Learned estimates of DFT results for known or invented materials (not calculations).

| Formula | Symmetry | System | Method | VBM depth below vacuum [eV] |
|---|---|---|---|---|
| gallium germanium telluride(101̄0) surface | P6₃mc | from the bulk band edges | ML-DFT (r2SCAN) | 4.49 |
| aluminum orthoniobate(110) surface | Pbcn | from the bulk band edges | ML-hybrid DFT (HSE06) | 8.30 |
| Ag₂BeSnS₄(110) surface | I4̄2m | from the bulk band edges | ML-r2SCAN+rVV10 | 5.95 |
| Ti₃ZnO₇(130) surface | Pmmm | from the bulk band edges | ML-DFT (r2SCAN) | 7.08 |
| BaBi2B4O10 | P-1 | (010) surface, from the bulk band edges | ML-hybrid DFT (HSE06) | 6.48 |
| Tutton's salt Rb₂Fe(SO₄)₂·6H₂O(010) surface | - | from the bulk band edges | ML-r2SCAN+U | 4.69 |
| MgMo2O4 | Fd-3m | (100) surface, from the bulk band edges | ML-hybrid DFT (HSE06) | 5.20 |
| BaCu₃GaS₄(101̄2) surface | P3₂21 | from the bulk band edges | ML-DFT (r2SCAN) | 4.57 |